Learned estimates of DFT results for materials that may not exist.

When Be3Mg26Ca6Sb24 [Cmc21, orthorhombic] is calculated with ML-r²SCAN+rVV10, the theoretical minimum κ_L is 0.584 W/m·K. We ran ML-DFT-r2SCAN on Al4Sc3P4 [Immm, orthorhombic] (remark: probably metallic, and in good metals electrons carry most of the heat) and found that its theoretical minimum κ_L is 1.24 W/m·K. We ran ML-DFT-r2SCAN on BiAs [Fm-3m, cubic] (remark: probably metallic, and in good metals electrons carry most of the heat) and found that its theoretical minimum κ_L is 0.480 W/m·K. We ran ML-DFT-r2SCAN on InZnLuLa [Pmmm, orthorhombic] (remark: probably metallic, and in good metals electrons carry most of the heat) and found that its theoretical minimum κ_L is 0.478 W/m·K. We ran ML-DFT-r2SCAN on AlCuIrTa [F-43m, cubic] and found that its theoretical minimum κ_L is 0.780 W/m·K. We ran ML-r²SCAN+U on Co3WP6O24 [P1, triclinic] and found that its theoretical minimum κ_L is 1.17 W/m·K. We ran ML-DFT-r2SCAN on Pt2ReAl3Mg33Sr3 [Imm2, orthorhombic] (remark: probably metallic, and in good metals electrons carry most of the heat) and found that its theoretical minimum κ_L is 0.786 W/m·K. When YSeCl [P2/c, monoclinic] is calculated with ML-r²SCAN+rVV10, the theoretical minimum κ_L is 0.470 W/m·K. When AgNi5Mg [P4/mmm, tetragonal] is calculated with ML-DFT-r2SCAN (remark: probably metallic, and in good metals electrons carry most of the heat), the theoretical minimum κ_L is 1.12 W/m·K. When Zn5Ir5La2 [Pmmm, orthorhombic] is calculated with ML-DFT-r2SCAN (remark: probably metallic, and in good metals electrons carry most of the heat), the theoretical minimum κ_L is 0.752 W/m·K. We ran ML-DFT-r2SCAN on Al2InRh2NiHf3 [Amm2, orthorhombic] (remark: probably metallic, and in good metals electrons carry most of the heat) and found that its theoretical minimum κ_L is 0.825 W/m·K. When AlMn5O8 [R-3m, rhombohedral] is calculated with ML-r²SCAN+U, the theoretical minimum κ_L is 1.56 W/m·K.